I6 Pb1 Rb4 [Pbam] was studied in ML-r²SCAN+rVV10, where its vibrational free energy at 50 K equals 9.0 meV per atom.